formula  space group  system  functional  remark  formation energy E_f of the defect with charge +1 for a Fermi level at the top of the valence band [eV]
SbSeF  No. 194  P dopant on a Se site (P_{Se}), in the growth limit that most favours this defect  ML-r2SCAN with HSE06 band edges  further charges may be stable  1.23
Lu₃CuSnS₇  No. 173  H at an interstitial site (Hᵢ), in the growth limit that most favours this defect  ML-r2SCAN with HSE06 band edges  further charges may be stable  0.28
RbP  P21/c  interstitial H, in the growth that favours it most  ML-r2SCAN+rVV10 with HSE06 band edges  further charges may be stable  0.65
Ba₂SrAl₂P₄  No. 12  missing Al atom (V_{Al}), in the growth limit that most favours this defect  ML-r2SCAN+rVV10 with HSE06 band edges  further charges may be stable  1.17
FeP2  C2/c  Se on P's site, in the growth that favours it most  ML-r2SCAN with HSE06 band edges  further charges may be stable  -0.07
Ca₄LaO(BO₃)₃  No. 8  F dopant on an O site (F_{O}), in the growth limit that most favours this defect  ML-r2SCAN with HSE06 band edges  further charges may be stable  -3.21
LaCuTeS  No. 14  Mn dopant on a Cu site (Mn_{Cu}), in the growth limit that most favours this defect  ML-r2SCAN with HSE06 band edges  further charges may be stable  -0.08
SnO₂  No. 136  H at an interstitial site (Hᵢ), in the growth limit that most favours this defect  ML-r2SCAN with HSE06 band edges  further charges may be stable  -1.91
Ag2MgSnS4  I-4  F on S's site, in the growth that favours it most  ML-r2SCAN with HSE06 band edges  further charges may be stable  0.72
Al₃SbO₇  No. 2  H at an interstitial site (Hᵢ), in the growth limit that most favours this defect  ML-r2SCAN with HSE06 band edges  further charges may be stable  -2.06
AgNiAsS₃  No. 19  Br dopant on a S site (Br_{S}), in the growth limit that most favours this defect  ML-r2SCAN with HSE06 band edges  further charges may be stable  0.36
Sr3Ca2Cu2As4  P-3m1  Al on Ca's site, in the growth that favours it most  ML-r2SCAN with HSE06 band edges  further charges may be stable  0.90